Estimates, from a fitted model

Columns: ML-estimated bandgap [eV]; ML-estimated atomic volume [Å³/atom]; ML-estimated room-temperature thermal conductivity [W/(m K)]
Ti0.69Sb0.31S2, 0.88, 20.7, 2.31
PbTe₀.₄₅S₀.₀₃₅Se₀.₃₁₅O₀.₂, 0.46, 28.7, 0.74
PbS₀.₆₂Se₀.₃₈, 0.32, 27.1, 1.34
Zn₀.₉₄Ca₀.₀₆O, 3.27, 12.29, 11.2
Pr0.98La0.02VO4, 3.31, 14.61, 5.8
CaCuSe₀.₉Tb₀.₁O, 1.68, 16.51, 1.87
NiK₂Si₃S₈, 2.39, 23.2, 1.44
Lu0.17Tm0.83VO4, 3.68, 12.96, 6.4
AgCdPS₄, 2.71, 21.8, 0.86
GeRb₂S₁₇Sc₆Si₂, 2.28, 22.8, 1.42
ScAlN₁.₉₂As₀.₀₈, 2.88, 11.17, 8.7
Cu3Bi4S9, 0.68, 22.1, 0.71
Li₂SrP₄Si₂, 1.96, 19.73, 3.03
SnSb₄Se₇, 0.74, 27.0, 0.74
CsAsSe₃, 1.74, 33.0, 0.72
CsRbTa₂Te₈, 0.79, 36.2, 1.87
LiBaAsS₄, 2.80, 24.8, 1.44
Cu₀.₀₅Cd₀.₉₅Sc₂Se₄, 1.57, 24.9, 2.28
GaCdBTe₄, 1.73, 28.4, 1.80
CeNaSiS₄, 2.82, 23.3, 1.36
Ag₄CdSi₁.₆Sn₀.₄S₇ (space group Cc, No. 9), 2.23, 21.9, 0.325
rubidium tetrabromopalladate (space group P4/mmm, No. 123), 1.78, 37.0, 0.94
RbZn0.15Cd0.85B3Se6, 2.61, 25.5, 1.18
Cs2InGaSe4, 2.68, 34.5, 0.73